Estimates for ideal, clean interfaces

Within surrogate r2SCAN+rVV10, the AlF3(10−10)/AgMg(110) interface (remark: this method failed a lab check: a work of adhesion's change between two substrates) is found to have an ideal work of separation (W_sep) of 1 J/m2.
Fd-3m Pd13Te3(111) on P6/mmm HfB2(10-11) was studied in surrogate r2SCAN+rVV10, where its separation work equals 3.79 J/m2.
hexagonal Ti(0001)/cubic LaP(100) was studied in surrogate r2SCAN+rVV10 (remark: this method failed a lab check: work of separation), where its separation work equals 2.43 J/m2.
Within surrogate r2SCAN+rVV10, the rutile-type TiO2(101)/Zn(0001) interface (remark: this method failed a lab check: a work of adhesion's change between two substrates) is found to have an ideal work of separation (W_sep) of 0.74 J/m2.
hexagonal NbN(10-11)/α-Al(100) was studied in surrogate r2SCAN+rVV10, where its separation work equals 3.25 J/m2.
Within surrogate r2SCAN+rVV10, I4/mmm Ca4P2O(110) on Pmn21 AgCu2PS4(010) is found to have a separation work of 0.62 J/m2.
I4/mmm Gd2BiO2(103) on R32 Ni3S2(01-12) was studied in surrogate r2SCAN+rVV10, where its separation work equals 1.74 J/m2.
Within surrogate r2SCAN+rVV10, cubic Si(100)/cubic AlAs(110) is found to have a separation work of 1.57 J/m2.
tetragonal Ta5Ge3(101)/cubic Pd3Sn(111) was studied in surrogate r2SCAN+rVV10, where its separation work equals 3.13 J/m2.
P4/mmm Ba2Nb5O9(001) on Im-3 IrP3(100) was studied in surrogate r2SCAN+rVV10 (remark: this method failed a lab check: work of separation), where its separation work equals 1.81 J/m2.
R-3c Ga2O3(01-12) on Pbcn BiVO4(010) was studied in surrogate r2SCAN+rVV10, where its separation work equals 1.74 J/m2.
fcc Au(111)/rhombohedral BaTiO3(11-20) was studied in surrogate r2SCAN+rVV10 (remark: this method failed a lab check: work of separation), where its separation work equals 0.73 J/m2.